Estimated by a model fitted to DFT

Crystal & Method & W$_{sep}$ [J m-2] \\
\hline
Ge(110) on top of Rb$_2$O(110) & ML-r2SCAN+rVV10 & 1.14 \\
IrGe(101) on top of TiSi$_2$(001) (Cmcm) & ML-r2SCAN+rVV10 & 3.28 \\